tetragonal BaSr2Be4Zn2As6 (P-4, tetragonal), As–Zn exchange defect, charge: 0 by ML-r2SCAN+rVV10 -> formation energy of a pair of neighbouring anti-site defects 3.27 eV
GdWO3 (Pmmn), Gd and W on each other's sites, charge: 0 by ML-r2SCAN+U -> formation energy of a pair of neighbouring anti-site defects 3.32 eV
monoclinic CaLa3Mg (C2/m, monoclinic), La–Ca exchange defect, charge: 0 by ML-r²SCAN -> formation energy of a pair of neighbouring anti-site defects -0.06 eV
orthorhombic calcium zirconate (Pnma, orthorhombic), Ca–Zr exchange defect, charge: 0 by ML-r²SCAN -> formation energy of a pair of neighbouring anti-site defects 1.93 eV
monoclinic NiAl4GeO9 (Cc, monoclinic), Ge–Al exchange defect, charge: 0 by ML-r2SCAN+U -> formation energy of a pair of neighbouring anti-site defects 0.15 eV
tetragonal Ti4PdAu (P4/mmm, tetragonal), Ti–Au exchange defect, charge: 0 by ML-r²SCAN -> formation energy of a pair of neighbouring anti-site defects 1.08 eV
hexagonal LiBe3AlC2H2 (P63mc, hexagonal), Be–Li exchange defect, charge: 0 by ML-r²SCAN -> formation energy of a pair of neighbouring anti-site defects 1.55 eV
tetragonal SrCeV2O8 (I-4m2, tetragonal), cerium–vanadium anti-site defect pair, charge: 0 by ML-r²SCAN -> formation energy of a pair of neighbouring anti-site defects 3.60 eV
rhombohedral CdH17C17N5O6 (R-3m, rhombohedral), Cd–O exchange defect, charge: 0 by ML-r²SCAN -> formation energy of a pair of neighbouring anti-site defects 4.71 eV
monoclinic CrNb5Se8 (Pm, monoclinic), Nb–Cr exchange defect, charge: 0 by ML-r2SCAN+rVV10 -> formation energy of a pair of neighbouring anti-site defects 0.75 eV
hexagonal tungsten ditelluride (P63/mmc, hexagonal), W–Te exchange defect, charge: 0 by ML-r2SCAN+rVV10 -> formation energy of a pair of neighbouring anti-site defects 7.00 eV
tetragonal Au3TeS4 (I-42m, tetragonal), Au–Te exchange defect, charge: 0 by ML-r²SCAN -> formation energy of a pair of neighbouring anti-site defects 0.65 eV
tetragonal GaMn2Pt (P4/mmm, tetragonal), Mn–Ga exchange defect, charge: 0 by ML-r²SCAN -> formation energy of a pair of neighbouring anti-site defects 0.85 eV
Pd5AgBi (P4/mmm), Pd and Ag on each other's sites, charge: 0 by ML-r²SCAN -> formation energy of a pair of neighbouring anti-site defects 0.27 eV
CsSr2Nd2InH2 (P63/mmc), Sr and Nd on each other's sites, charge: 0 by ML-r2SCAN+rVV10 -> formation energy of a pair of neighbouring anti-site defects 0.06 eV
LaRhGe (P63mc), Rh and Ge on each other's sites, charge: 0 by ML-r²SCAN -> formation energy of a pair of neighbouring anti-site defects 1.40 eV
monoclinic Pb3Fe10SnO20 (C2/m, monoclinic), Sn–Fe exchange defect, charge: 0 by ML-r2SCAN+U -> formation energy of a pair of neighbouring anti-site defects 0.56 eV
rhombohedral CaAl2GeO6 (R-3, rhombohedral), Al–Ca exchange defect, charge: 0 by ML-r2SCAN+U -> formation energy of a pair of neighbouring anti-site defects 4.26 eV
cubic BaPtSi (P213, cubic), Si–Pt exchange defect, charge: 0 by ML-r²SCAN -> formation energy of a pair of neighbouring anti-site defects 2.27 eV
CaTh4Ga3Se12 (R3m), Ga and Th on each other's sites, charge: 0 by ML-r²SCAN -> formation energy of a pair of neighbouring anti-site defects 1.46 eV
La2SnO5 (Pbam), La and Sn on each other's sites, charge: 0 by ML-r²SCAN -> formation energy of a pair of neighbouring anti-site defects 1.89 eV
tetragonal Hf3In2Ga (I4mm, tetragonal), Ga–Hf exchange defect, charge: 0 by ML-r²SCAN -> formation energy of a pair of neighbouring anti-site defects 1.58 eV
CdAl4As4Se (R3m), Al and Cd on each other's sites, charge: 0 by ML-r²SCAN -> formation energy of a pair of neighbouring anti-site defects 0.28 eV
tetragonal Rb3Nb5O15 (P4/mbm, tetragonal), Rb–Nb exchange defect, charge: 0 by ML-r²SCAN -> formation energy of a pair of neighbouring anti-site defects 4.66 eV
tetragonal CdVOSe (P4/nmm, tetragonal), vanadium–cadmium anti-site defect pair, charge: 0 by ML-r²SCAN -> formation energy of a pair of neighbouring anti-site defects 2.08 eV
cubic Fr2NaLuBr6 (Fm-3m, cubic), Lu–Fr exchange defect, charge: 0 by ML-r2SCAN+rVV10 -> formation energy of a pair of neighbouring anti-site defects 4.00 eV
TiTaC2 (P42/mmc), Ta and Ti on each other's sites, charge: 0 by ML-r²SCAN -> formation energy of a pair of neighbouring anti-site defects -0.01 eV
La5In3S (P-1), In and La on each other's sites, charge: 0 by ML-r²SCAN -> formation energy of a pair of neighbouring anti-site defects 2.00 eV
tetragonal Ta2Nb9Pt3W2 (P4/mmm, tetragonal), Nb–W exchange defect, charge: 0 by ML-r²SCAN -> formation energy of a pair of neighbouring anti-site defects -0.21 eV
cubic titanium trialuminide (Pm-3m, cubic), Al–Ti exchange defect, charge: 0 by ML-r²SCAN -> formation energy of a pair of neighbouring anti-site defects 1.57 eV
Pt2Pd (Pnma), Pd and Pt on each other's sites, charge: 0 by ML-r²SCAN -> formation energy of a pair of neighbouring anti-site defects 0.08 eV
cubic manganese thiochromite (Fd-3m, cubic), Cr–Mn exchange defect, charge: 0 by ML-r²SCAN -> formation energy of a pair of neighbouring anti-site defects 1.51 eV